Surrogate-model predictions for real and hypothetical materials (not simulated directly)

| formula | space group | system | method | remark | ionization energy [eV] |
|---|---|---|---|---|---|
| V2Se9 | C2/c | (001) surface, from the bulk band edges | ML-r2SCAN+rVV10 | - | 5.2 |
| tetragonal Bi1 O64 Zr31 | I-4m2 | (100) surface plane, from the bulk band edges | ML-HSE06 hybrid DFT | - | 5.8 |
| cubic Ge1 O3 Ra1 | Pm-3m | (211) surface plane, from the bulk band edges | ML-r2SCAN meta-GGA | - | 5.5 |
| K2BaUSe4 | P2/m | (110) surface, from the bulk band edges | ML-HSE06 hybrid DFT | - | 4.5 |
| tetragonal Co1 F6 Mg1 Sn1 | I4$_1$/a | (121) surface plane, from the bulk band edges | ML-HSE06 hybrid DFT | - | 7.2 |
| cubic Cd1 F6 Sn1 | Fm-3m | (210) surface plane, from the bulk band edges | ML-HSE06 hybrid DFT | - | 11.5 |
| tetragonal Bi2 I1 Nd1 O4 | P4/mmm | (112) surface plane, from the bulk band edges | ML-HSE06 hybrid DFT | 4f levels left out | 6.0 |
| Ca3Si2P4 | P21/c | (100) surface, from the bulk band edges | ML-HSE06 hybrid DFT | - | 4.3 |
| cubic Hf(CO$_3$)$_2$ (hafnium(IV) carbonate) | Pa-3 | (100) surface plane, from the bulk band edges | ML-HSE06 hybrid DFT | - | 10.1 |
| triclinic Ba3 Nb2 O18 Sb4 | P-1 | (011) surface plane, from the bulk band edges | ML-r2SCAN meta-GGA | - | 6.8 |
| orthorhombic Bi1 In1 O1 | Pnma | (100) surface plane, from the bulk band edges | ML-HSE06 hybrid DFT | - | 4.8 |
| orthorhombic O2 Sn1 Sr1 | Pmmn | (001) surface plane, from the bulk band edges | ML-HSE06 hybrid DFT | - | 5.7 |
| orthorhombic Hg1 K2 Te2 | Ibam | (121) surface plane, from the bulk band edges | ML-r2SCAN+rVV10 | - | 4.2 |
| tetragonal Gd3 Hf1 K1 Mg1 O8 | P-42$_1$m | (101) surface plane, from the bulk band edges | ML-HSE06 hybrid DFT | - | 5.9 |
| triclinic Cu2 O7 Ta2 | P-1 | (100) surface plane, from the bulk band edges | ML-HSE06 hybrid DFT | - | 7.8 |
| monoclinic O4 Ta1 V1 | C2/m | (001) surface plane, from the bulk band edges | ML-HSE06 hybrid DFT | - | 6.1 |